These calculated values have been blurred a little, so none is exact.

Result for a SrSb2O6 (11-20) (P-31m)/ZrSe3 (001) (P2_1/m) stack, approximate r²SCAN+rVV10 with HSE06 band edges level, barrier height for electrons going from ZrSe3 to SrSb2O6: about 1.62 eV.
For reference, the approximate r²SCAN+rVV10 with HSE06 band edges barrier height for electrons going from ScNiBi to PbSe for a PbSe (110) (Fm-3m)/ScNiBi (110) (F-43m) stack is -1.0 eV.
Note that the approximate r²SCAN+rVV10 with HSE06 band edges barrier height for electrons going from BaMg2As2 to CuAlS2 for a CuAlS2 (110) (I-42d)/BaMg2As2 (0001) (P-3m1) stack is about 1.33 eV.
Approximate r²SCAN+rVV10 with HSE06 band edges predicts the barrier height for electrons going from Al2O3 to RhF3 for a RhF3 (01-12) (R-3c)/Al2O3 (01-12) (R-3c) stack to be about -4.5 eV.
Q: What is the approximate r²SCAN+rVV10 with HSE06 band edges barrier height for electrons going from HfO2 to La2O3 for a La2O3 (0001) (P-3m1)/HfO2 (111) (Fm-3m) stack? A: about 0.97 eV.
For a Gd3BiO3 (001) (C2/m)/WSe2 (0001) (P6_3/mmc) stack (remark: 4f levels left out), we find the approximate r²SCAN+rVV10 with HSE06 band edges barrier height for electrons going from WSe2 to Gd3BiO3 to be about -0.1 eV.
